Rough figures, taken from calculations and perturbed at random

We ran approximate HSE06 on a Sc atom occupying a Zr site beside Nb at a Zr site in monoclinic ZrO2 (P21/c) and found that its stabilization energy of the pair in Nb_Zr(+1) + Sc_Zr(-1) → Nb_Zr–Sc_Zr(0) is 0.52 eV.
When a complex of Hf at a Ga site and a Zr atom occupying a Ga site in beta-Ga2O3 (C2/m) is calculated with approximate HSE06, the binding energy of the neutral pair is 0.16 eV.
We ran approximate HSE06 on S substituting for P paired with one S atom in place of a host P atom at nearest-neighbour distance in zinc-blende InP and found that its binding energy at E_F = the conduction band's bottom is -0.18 eV.
When a complex of an Y atom occupying a Hf site and a H_i interstitial in polar orthorhombic HfO2 is calculated with approximate HSE06, the binding energy (positive if they attract) (between neutral defects) is 5.17 eV.
When Ge replacing a Si atom next to an extra, interstitial Na atom in low quartz (SiO2) is calculated with approximate HSE06, the E_B (neutral) is 1.44 eV.
When Na on Zn's site next to a vacancy of Zn in wurtzite ZnO (P63mc) is calculated with approximate HSE06 (remark: the host may rearrange around Na_Zn–v_Zn(0); a level of Na_Zn may be missing), the complex binding energy for total charge 0 is 1.26 eV.
When aluminum replacing a tin atom paired with a vacant oxygen site in rutile SnO2 is calculated with approximate HSE06, the binding energy of the pair in charge state +1 is 1.54 eV.
When Ti on Si's site next to interstitial F in 4H-SiC is calculated with approximate HSE06, the binding energy (positive if they attract) (Fermi level at the conduction band's bottom) is 0.68 eV.
We ran approximate HSE06 on an empty Al lattice site directly beside a single N vacancy in wurtzite AlN (remark: v_Al can rearrange into a lower defect) and found that its binding energy associated with v_Al(0) + v_N(+1) → v_Al–v_N(+1) is 3.43 eV.
We ran approximate HSE06 on an empty Y lattice site paired with a single F atom replacing O at nearest-neighbour distance in cubic Y2O3 (Ia-3) and found that its binding energy (positive if they attract) (between neutral defects) is 4 eV.
When a vacancy of W next to interstitial H in bulk 2H-WSe2 is calculated with approximate HSE06, the binding energy of the neutral pair is 1.45 eV.
We ran approximate HSE06 on Be on B's site next to a vacancy of As in cubic BAs (F-43m) (remark: Be_B–v_As can rearrange into a lower defect; v_As(+1) can rearrange into a lower defect) and found that its Fermi-level-dependent binding energy at the valence band's top is 1.5 eV.